Approximate values from a learned model for possibly hypothetical materials

ML-DFT (r2SCAN) gives NaBe6Al4SbO15(11-20) [R3m] a valence band maximum below the vacuum level of 6.39 eV.
ML-DFT (r2SCAN) predicts that the (111) surface of yttrium indium oxide YIn7O12 [C2/c] has a valence band maximum below the vacuum level of 6.34 eV.
ML-DFT (r2SCAN) gives the (01-1) surface of cesium terbium sulfide CsTbS2 [P-1] (remark: 4f levels left out) a valence band maximum below the vacuum level of 4.32 eV.
ML-DFT (r2SCAN) gives the (100) surface of calcium scandium titanium oxide Ca3Sc2Ti3O12 [Ia-3d] a valence band maximum below the vacuum level of 5.62 eV.
ML-DFT (r2SCAN) gives La2ThZrON4(112) [I4/mcm] a valence band maximum below the vacuum level of 3.27 eV.
ML-r2SCAN+rVV10 predicts that the (13-2) surface of cadmium iron iodide Cd2FeI6 [C2/m] has a valence band maximum below the vacuum level of 5.63 eV.
ML-DFT (r2SCAN) predicts that Sn5(PO4)6(11-20) [R3] has a valence band maximum below the vacuum level of 7.48 eV.
ML-r2SCAN+U gives the (011) surface of ZnFeGe2O6 [P21/c] a valence band maximum below the vacuum level of 5.33 eV.